Estimates for ideal, clean interfaces

Within surrogate r²SCAN+rVV10, pyrite CuS2(100)/cubic BaSnO3(100) (remark: this method failed a lab check: work of separation) is found to have a work of interfacial separation of 0.73 J m⁻².
Within surrogate r²SCAN+rVV10, trigonal SrZn2P2(0001)/tetragonal Ba2SnO4(001) is found to have a work of interfacial separation of 0.76 J m⁻².
Within surrogate r²SCAN+rVV10, hexagonal MoC(11-20)/cubic YMg(100) is found to have a work of interfacial separation of 3.25 J m⁻².
Within surrogate r²SCAN+rVV10, α-Ga(100)/cubic FeNi3(111) is found to have a work of interfacial separation of 3.4 J m⁻².
tetragonal Nb3Si(100)/tetragonal CoPt(001) was studied in surrogate r²SCAN+rVV10, where its work of interfacial separation equals 4.72 J m⁻².
monoclinic TaAs2(10-1)/cubic Mo3Si(100) was studied in surrogate r²SCAN+rVV10, where its work of interfacial separation equals 2.88 J m⁻².
Within surrogate r²SCAN+rVV10, Fm-3m Pd(111) on P-3m1 CaCd2Sb2(10-11) (remark: this method failed a lab check: work of separation) is found to have a work of interfacial separation of 2.32 J m⁻².
tetragonal FePd(001)/cubic V3Ge(100) was studied in surrogate r²SCAN+rVV10, where its work of interfacial separation equals 5.38 J m⁻².
tetragonal Nb4O5(100)/cubic Laves phase MgCu2(100) was studied in surrogate r²SCAN+rVV10, where its work of interfacial separation equals 2.83 J m⁻².
Within surrogate r²SCAN+rVV10, NaCl-type GdSb(100)/hexagonal MoP(10-11) is found to have a work of interfacial separation of 2.67 J m⁻².
Within surrogate r²SCAN+rVV10, Fm-3m TaC(100) on R-3m BaNiF6(10-10) (remark: this method failed a lab check: work of separation) is found to have a work of interfacial separation of 2.24 J m⁻².
cubic YB6(110)/cubic KZnF3(110) was studied in surrogate r²SCAN+rVV10 (remark: this method failed a lab check: work of separation), where its work of interfacial separation equals 1.46 J m⁻².
Within surrogate r²SCAN+rVV10, cubic MgPd(100)/cubic BaMoO3(100) is found to have a work of interfacial separation of 1.7 J m⁻².
Within surrogate r²SCAN+rVV10, TaN(10-10) [P-62m]/tetragonal CuAl2(101) is found to have a work of interfacial separation of 3.12 J m⁻².
P21/m HfS3(001) on Cmcm CsCuO(100) was studied in surrogate r²SCAN+rVV10, where its work of interfacial separation equals 0.43 J m⁻².
Within surrogate r²SCAN+rVV10, 3C-Ag(110)/H-phase Ti2AlN(0001) is found to have a work of interfacial separation of 3.04 J m⁻².